Estimated by a model fitted to DFT

Crystal & Functional & Remark & Work of separation [J/m²] \\
\hline
Fm-3m Pt(100) on Fd-3m NdPt2(111) & ML-r2SCAN+rVV10 & - & 4.62 \\
Im-3m Nb(110) on I4/mmm NbPd3(112) & ML-r2SCAN+rVV10 & - & 4.21 \\
thallium bromide (110) with a Hf$_{3}$Ge$_{2}$(100) overlayer & ML-r2SCAN+rVV10 & this method failed a lab check: work of separation & 1.25 \\
Y$_{2}$BiO$_{2}$(001) with a hexagonal niobium nitride (10-10) overlayer & ML-r2SCAN+rVV10 & - & 2.93 \\
P63/mmc Re(10-10) on Pnma BiF3(100) & ML-r2SCAN+rVV10 & this method failed a lab check: work of separation & 1.48 \\
zinc pyrovanadate (110) with a titanium diboride (0001) overlayer & ML-r2SCAN+rVV10 & this method failed a lab check: work of separation & 4.29 \\
Ia-3 Mg3P2(110) on R3m GeTe(11-20) & ML-r2SCAN+rVV10 & - & 1.02 \\
Fm-3m Pt(111) on P4/mmm MnPt(110) & ML-r2SCAN+rVV10 & - & 4.24 \\